At the ML-DD-RSH-CAM level, a substitutional nickel impurity at the zinc site in ZnSn(LuO$_3$)$_2$ (No. 148) (remark: further charges may be stable) shows a (0/1-) charge transition level above the VBM of 5.55 eV.